compound; space group; case; theory; remark; result
In12Te3Sb; P4/mmm; -; ML-r2SCAN+rVV10; -; spectral reflectance R(λ) at 550 nm 74.1 %
Pt9V2Zr; P4/mmm; -; ML-r²SCAN; -; product of bulk resistivity and mean free path (ρ0λ) along the optimal axis 14.4 ×10⁻¹⁶ Ω m²
Ru5Mg; C2/m; -; ML-r²SCAN; -; C44 136.1 GPa
CsCu2F5; Pnma; -; ML-r2SCAN shifted to the HSE06 gap; -; birefringence value (Δn) at λ = 589 nm 0.065
AgBF4 (silver tetrafluoroborate); Pnma; -; ML-r²SCAN; -; average phonon frequency ⟨ω⟩ 392 1/cm
Cs2ReCl6; Fm-3m; -; ML-r2SCAN+rVV10; -; magnon bandwidth 3.7 meV
Cd7PdP16; P1; -; ML-r2SCAN shifted to the HSE06 gap; -; direct-transition absorption onset at α = 10 × 10⁴ cm⁻¹ 1.73 eV
Pr2Te4O11; C2/c; at a temperature of 300 K; ML-r²SCAN; -; phonon thermal conductivity for a grain size of 100 nm 1.48 W/(m·K)
SnAuAg14; Amm2; -; ML-r²SCAN; -; vt 1.56 km s⁻¹
Mg6Ca6Ba; I41md; -; ML-r²SCAN; -; imaginary part of the dielectric constant due to interband transitions at 1 eV 25.3
Pd2Ni2H; P4/mmm; -; ML-r²SCAN; -; magnetization 0.353 T
IrHf5Co6; Cmmm; -; ML-r²SCAN; -; largest spin magnetic moment in an atom-centered sphere 1.47 μB
Nb4O5N3; Cm; -; ML-r²SCAN; -; modulus of elasticity in tension 187 GPa
LaYPdGa; Amm2; -; ML-r²SCAN; -; imaginary part of the dielectric constant due to interband transitions at 0.75 eV 47.7
YBaF5; C2/c; Pr substitutional on Ba (Pr_Ba); ML-HSE; "further charges may be stable; 4f levels left out"; (+1/0) level's depth below the conduction band minimum 1.19 eV
CuPt6Sc; P4/mmm; -; ML-r²SCAN; -; Fermi-level density of states 0.92 per eV per atom